## CeScO3/BiLuO3 on PrScO3(001)
an ML model of a dielectric-dependent hybrid+SOC results
remark: this method failed a lab check
electron barrier from the first layer into the second: -0.7 eV

## β-Al0.75Ga1.25O3–β-Al1.25Ga0.75O3 heterointerface grown on β-Al0.5In0.25Ga1.25O3(010)
an ML model of a dielectric-dependent hybrid+SOC results
remark: this method failed a lab check
electron barrier from the first layer into the second: 0.5 eV

## β-Al0.75In0.25GaO3–β-Al0.75Ga1.25O3 heterointerface grown on β-In0.25Ga1.75O3(010)
an ML model of a dielectric-dependent hybrid+SOC results
remark: this method failed a lab check
electron barrier from the first layer into the second: 0.2 eV

## La0.5Bi0.5ScO3/CaSnO3 on SrTiO3(001)
an ML model of a dielectric-dependent hybrid+SOC results
remark: this method failed a lab check
electron barrier from the first layer into the second: -0.3 eV

## KTa0.5Sb0.5O3–K0.5Ag0.5TaO3 heterointerface grown on AgTa0.75Nb0.25O3(001)
an ML model of a dielectric-dependent hybrid+SOC results
remark: this method failed a lab check
electron barrier from the first layer into the second: -1.0 eV

## KTa0.5Sb0.5O3–CaHfO3 heterointerface grown on Ca0.5Pb0.5SnO3(001)
an ML model of a dielectric-dependent hybrid+SOC results
remark: this method failed a lab check
electron barrier from the first layer into the second: 1.8 eV

## KNbO3–BaSn0.25Ti0.75O3 heterointerface grown on NaSbO3(001)
an ML model of a dielectric-dependent hybrid+SOC results
remark: this method failed a lab check
electron barrier from the first layer into the second: 0.6 eV

## β-AlIn0.5Ga0.5O3–β-Al0.75In0.5Ga0.75O3 heterointerface grown on β-Ga2O3(010)
an ML model of a dielectric-dependent hybrid+SOC results
remark: this method failed a lab check
electron barrier from the first layer into the second: -0.1 eV

## AgNbO3–SrHfO3 heterointerface grown on SrTiO3(001)
an ML model of a dielectric-dependent hybrid+SOC results
remark: this method failed a lab check
electron barrier from the first layer into the second: 2.9 eV

## YAl0.25In0.75O3–SrSnO3 heterointerface grown on NdScO3(001)
an ML model of a dielectric-dependent hybrid+SOC results
remark: this method failed a lab check
electron barrier from the first layer into the second: -1.6 eV

## β-In0.5Ga1.5O3–β-Al1.25In0.5Ga0.25O3 heterointerface grown on β-Al1.5In0.5O3(001)
an ML model of a dielectric-dependent hybrid+SOC results
remark: this method failed a lab check
electron barrier from the first layer into the second: 0.8 eV

## BiLuO3–BaSnO3 heterointerface grown on PbSnO3(001)
an ML model of a dielectric-dependent hybrid+SOC results
remark: this method failed a lab check
electron barrier from the first layer into the second: -1.9 eV

## Sr0.5Pb0.5HfO3–SrZr0.25Ti0.75O3 heterointerface grown on SrHf0.75Ti0.25O3(001)
an ML model of a dielectric-dependent hybrid+SOC results
remark: this method failed a lab check
electron barrier from the first layer into the second: -1.2 eV

## YScO3–Ba0.5Ca0.5SnO3 heterointerface grown on SrTiO3(001)
an ML model of a dielectric-dependent hybrid+SOC results
remark: this method failed a lab check
electron barrier from the first layer into the second: -3.2 eV

## Sr0.5Pb0.5Zr0.5Hf0.5O3–LaAl0.5Y0.5O3 heterointerface grown on PrScO3(001)
an ML model of a dielectric-dependent hybrid+SOC results
remark: this method failed a lab check
electron barrier from the first layer into the second: 1.8 eV

## β-Al1.25Ga0.75O3–β-Al1.5In0.5O3 heterointerface grown on β-Ga2O3(−201)
an ML model of a dielectric-dependent hybrid+SOC results
remark: this method failed a lab check
electron barrier from the first layer into the second: 0.0 eV

## BiAl0.75Lu0.25O3–SrZr0.5Hf0.5O3 heterointerface grown on KTaO3(001)
an ML model of a dielectric-dependent hybrid+SOC results
remark: this method failed a lab check
electron barrier from the first layer into the second: 2.1 eV

## NaSbO3–LaAl0.75Y0.25O3 heterointerface grown on SrTiO3(001)
an ML model of a dielectric-dependent hybrid+SOC results
remark: this method failed a lab check
electron barrier from the first layer into the second: 3.6 eV

## SrSnO3/LaScO3 on KNbO3(001)
an ML model of a dielectric-dependent hybrid+SOC results
remark: this method failed a lab check
electron barrier from the first layer into the second: 2.5 eV

## Ba0.5Pb0.5ZrO3–PbHfO3 heterointerface grown on KTaO3(001)
an ML model of a dielectric-dependent hybrid+SOC results
remark: this method failed a lab check
electron barrier from the first layer into the second: -0.9 eV

## β-Al0.25Ga1.75O3–β-Al1.25In0.25Ga0.5O3 heterointerface grown on β-Al1.25Ga0.75O3(001)
an ML model of a dielectric-dependent hybrid+SOC results
remark: this method failed a lab check
electron barrier from the first layer into the second: 0.4 eV

## CaSnO3–BaZrO3 heterointerface grown on YLuO3(001)
an ML model of a dielectric-dependent hybrid+SOC results
remark: this method failed a lab check
electron barrier from the first layer into the second: 1.0 eV

## β-Al0.75In0.25GaO3–β-Al0.75Ga1.25O3 heterointerface grown on β-Ga2O3(−201)
an ML model of a dielectric-dependent hybrid+SOC results
remark: this method failed a lab check
electron barrier from the first layer into the second: 0.0 eV

## β-Al0.75In0.25GaO3/β-AlGaO3 on β-Al0.5Ga1.5O3(−201)
an ML model of a dielectric-dependent hybrid+SOC results
remark: this method failed a lab check
electron barrier from the first layer into the second: 0.3 eV

## PbZrO3–LaAl0.5Y0.5O3 heterointerface grown on K0.5Na0.5NbO3(001)
an ML model of a dielectric-dependent hybrid+SOC results
remark: this method failed a lab check
electron barrier from the first layer into the second: 2.8 eV

## SrZr0.25Ti0.75O3–KSbO3 heterointerface grown on KNbO3(001)
an ML model of a dielectric-dependent hybrid+SOC results
remark: this method failed a lab check
electron barrier from the first layer into the second: -2.7 eV

## β-Al1.25In0.5Ga0.25O3–β-Al0.75In0.25GaO3 heterointerface grown on β-Al0.5In0.25Ga1.25O3(001)
an ML model of a dielectric-dependent hybrid+SOC results
remark: this method failed a lab check
electron barrier from the first layer into the second: 0.0 eV

## β-Ga2O3–β-In0.5Ga1.5O3 heterointerface grown on β-Ga2O3(010)
an ML model of a dielectric-dependent hybrid+SOC results
remark: this method failed a lab check
electron barrier from the first layer into the second: -0.5 eV

## SrSn0.25Ti0.75O3–NaTa0.5Sb0.5O3 heterointerface grown on SrHf0.5Ti0.5O3(001)
an ML model of a dielectric-dependent hybrid+SOC results
remark: this method failed a lab check
electron barrier from the first layer into the second: 0.6 eV

## K0.5Ag0.5Ta0.5Nb0.5O3–La0.5Y0.5Sc0.5In0.5O3 heterointerface grown on La0.5Bi0.5Al0.75Sc0.25O3(001)
an ML model of a dielectric-dependent hybrid+SOC results
remark: this method failed a lab check
electron barrier from the first layer into the second: 3.2 eV

## La0.5Y0.5Al0.5In0.5O3–Ba0.5Sr0.5TiO3 heterointerface grown on LaAl0.75Sc0.25O3(001)
an ML model of a dielectric-dependent hybrid+SOC results
remark: this method failed a lab check
electron barrier from the first layer into the second: -2.7 eV

## Y0.5Bi0.5Al0.75Sc0.25O3–Ba0.5Ca0.5HfO3 heterointerface grown on GdScO3(001)
an ML model of a dielectric-dependent hybrid+SOC results
remark: this method failed a lab check
electron barrier from the first layer into the second: 0.5 eV